# Properties predicted by machine learning for real and hypothetical materials

With ML-r2SCAN+rVV10, we obtain for Fr2PtP2S6 [P2_1/c, No. 14] an elastic constant (C66) of 8.4 GPa. With ML-DFT-r2SCAN, we obtain for BaRa2SrSi2O8 [Pnma] a density of 6.33 g/cm³. Calculations on ordered Mg0.5Zn0.5SnSe2 [I-4, No. 82] (T = 300 K) with ML-r2SCAN+rVV10 yield a heat capacity weighted anharmonic linewidth percent of frequency of 3.88. With ML-r2SCAN+rVV10, we obtain for LiScBr4 [P2/c, No. 13] a volume of 26.6 Å³ per atom. With ML-DFT-r2SCAN, we obtain for Ni5Zr3F22 [P2_12_12, No. 18] a predicted gap slope with log volume of 0.24 eV. Calculations on In2BiF9 [P321] with ML-DFT-r2SCAN yield a size of hydrostatic d of 0.15 pC/N. With ML-DFT-r2SCAN, we obtain for K7Rb21Ba14Cu15Ag8 [Cm, No. 8] an interband ε2 (1.5 eV) of 9.1. With ML-DFT-r2SCAN, we obtain for ZnAg4Sn [Cmmm] an absorption of a small sphere in water (400 to 700 nm) of 15.7 μm²/μm³. With ML-r2SCAN+rVV10, we obtain for C8H24Si2MgP [P-1, No. 2] a distance to the next valence band of 0.073 eV. With ML-DFT-r2SCAN, we obtain for SrSiNi2Ga [P4/mmm, No. 123] a sunlight absorbed by an opaque piece of 42.9 %. With ML-DFT-HSE06, we obtain for CsCa2I5 [Cmcm] a predicted least direct gap of 4.70 eV. With ML-r2SCAN+U and HSE06, we obtain for CrP2S2O4 [C2/m, No. 12] a strongest infrared line of 982 cm-1.